Surrogate-model predictions for known or invented materials (not calculations):

compound & method & unrelaxed separation energy per unit area [J m⁻²] \\
\hline
monolayer PbI2 on Pd(111) & ML-r2SCAN+rVV10 & 1.11 \\
monolayer MoS2 on ZrN(100) & ML-r2SCAN+rVV10 & 1.27 \\
monolayer TiS3 on Ir(100) & ML-r2SCAN+rVV10 & 3.09 \\
zirconium silicon telluride/gallium(II) sulfide monolayer contact & ML-r2SCAN+rVV10 & 0.24 \\
monolayer MoSSe (Se side down) on TaN(110) & ML-r2SCAN+rVV10 & 1.36 \\
monolayer α-In2Se3 (tetrahedral In down) on Co(0001) & ML-r2SCAN+rVV10 & 2.00 \\
antimony (0001)/MoSi$_2$N$_4$ monolayer contact & ML-r2SCAN+rVV10 & 0.24 \\
titanium carbide (100)/hafnium disulfide monolayer contact & ML-r2SCAN+rVV10 & 0.53 \\
tantalum diselenide/tin monoxide monolayer contact & ML-r2SCAN+rVV10 & 0.25 \\
monolayer BiOI on Tl(0001) & ML-r2SCAN+rVV10 & 0.36 \\
ruthenium (10$\bar{1}$0)/α-In$_2$Se$_3$ monolayer (tetrahedral indium down) contact & ML-r2SCAN+rVV10 & 4.29 \\
arsenic (0001)/zirconium nitride chloride monolayer contact & ML-r2SCAN+rVV10 & 0.22 \\
monolayer SnS2 on In(001) & ML-r2SCAN+rVV10 & 0.86 \\
ruthenium (0001)/platinum diselenide monolayer contact & ML-r2SCAN+rVV10 & 1.86 \\
monolayer ZrS2 on Re(0001) & ML-r2SCAN+rVV10 & 1.76 \\
monolayer GaSe on Pd(111) & ML-r2SCAN+rVV10 & 1.13 \\
gold (100)/MoSSe monolayer (Se side down) contact & ML-r2SCAN+rVV10 & 0.73 \\
titanium disulfide/WSSe monolayer (Se side down) contact & ML-r2SCAN+rVV10 & 0.30 \\
zinc (0001)/palladium disulfide monolayer contact & ML-r2SCAN+rVV10 & 0.48 \\
osmium (0001)/antimonene monolayer contact & ML-r2SCAN+rVV10 & 1.84 \\
monolayer PtS2 on Sb(0001) & ML-r2SCAN+rVV10 & 0.26 \\
monolayer PtSe2 on NbS2 & ML-r2SCAN+rVV10 & 0.32 \\
molybdenum disilicide (110)/MoSSe monolayer (S side down) contact & ML-r2SCAN+rVV10 & 1.01 \\
monolayer PbI2 on Mo(100) & ML-r2SCAN+rVV10 & 2.60 \\
cadmium (10$\bar{1}$0)/platinum diselenide monolayer contact & ML-r2SCAN+rVV10 & 0.50 \\
zirconium (10$\bar{1}$0)/titanium trisulfide monolayer contact & ML-r2SCAN+rVV10 & 6.95 \\
indium (101)/zirconium nitride chloride monolayer contact & ML-r2SCAN+rVV10 & 0.32 \\
monolayer MoSi2N4 on Bi(0001) & ML-r2SCAN+rVV10 & 0.24 \\
titanium nitride (110)/gallium telluride monolayer contact & ML-r2SCAN+rVV10 & 1.06 \\
monolayer HfSe2 on Pt(111) & ML-r2SCAN+rVV10 & 1.07 \\
monolayer GaS on Pb(100) & ML-r2SCAN+rVV10 & 0.25 \\
zirconium ditelluride/bismuth telluride monolayer contact & ML-r2SCAN+rVV10 & 0.25 \\